{"compound": "Ca2RhSi", "space_group": "R3m", "method": "ML-r²SCAN+rVV10", "bulk modulus B [GPa]": 35}
{"compound": "Cu3MgO6Rh2", "space_group": "P2, #3", "method": "ML-DFT (r2SCAN)", "free-carrier plasma frequency [eV]": 1.3}
{"compound": "Cu (001)/rock salt-type TiC (001) stack", "method": "ML-r²SCAN+rVV10", "remark": "this method failed a lab check", "W_sep [J m-2]": 2.6}
{"compound": "Sc2CoRh", "space_group": "Fm-3m", "method": "ML-DFT (r2SCAN)", "free-carrier plasma frequency [eV]": 3.7}
{"compound": "Fe3Mo", "space_group": "P4/nmm, #129", "system": "(001)-oriented surface", "method": "ML-DFT (r2SCAN)", "γ_surf [J m-2]": 2.4}
{"compound": "a-Al35.5Ta7.3O28.6N28.6", "method": "ML-r²SCAN with HSE06's shift", "remark": "a learned potential made the glass; this method failed a lab check", "estimated E_Tauc [eV]": 3.8}
{"compound": "largely disordered La gate on a-Al2O3", "method": "ML-DFT (r2SCAN)", "remark": "a learned potential made the glass", "ideal work of separation with unrelaxed surfaces [J m-2]": 3.7}
{"compound": "Ta3Au on Ge(110)", "method": "ML-r²SCAN with HSE06 band edges", "remark": "this method failed a lab check", "Schottky barrier height for electrons [eV]": 0.5}